Estimates, from a fitted model

# ML-estimated ionization energy [eV]; ML-estimated bulk modulus [GPa]
AgBaSeF | 4.8 53
Cu0.1425Ag0.0075Bi2Se3 | 5.4 40
Ca3As2 (C2/m, #12) | 3.8 44
Tl18PS3I15 | 5.6 16
AuAgBr4 | 7.0 19
InCuSN | 5.4 100
CCl6OSnI3 | 7.2 9
ScBr3 | 7.7 15